Task: estimate the ML-r2SCAN+rVV10 with HSE06 band edges result for La on Ca's site in Ca2La2Se5 (P-3m1) (in the growth that favours it most) (remark: further charges may be stable).
Answer: defect formation energy E^f for a mid-gap Fermi level -0.7 eV

Task: estimate the ML-r2SCAN+rVV10 result for a-Si0.6Al0.21B0.19OxNy (N/(N+O) = 0.18) (remark: a learned potential made the glass).
Answer: formation energy per atom (E_form) -2.5 eV atom⁻¹

Q: What does ML-r2SCAN give for Na2Ga2As3 (No. 12)?
A: The B0 is 41 GPa.

Q: What does ML-r2SCAN give for ScZrN2 (R-3m)?
A: The electrical resistivity at 300 K is 12 uOhm cm.

Task: estimate the ML-r2SCAN+rVV10 result for a-La0.94Si0.06OxNy (N/(N+O) = 0.42) (remark: a learned potential made the glass).
Answer: mass density (ρ) 6.0 g/cc

Task: estimate the ML-r2SCAN+rVV10 result for Sn2S5 (No. 71).
Answer: formation enthalpy -0.2 eV atom⁻¹

Q: What does ML-DD-r2SCANH with spin-orbit coupling give for La3Ti2TaO11 (Pmc21)?
A: The estimated bandgap is 5.1 eV.

Q: What does ML-r2SCAN give for Ta6AuMo (No. 4)?
A: The B0 is 223 GPa.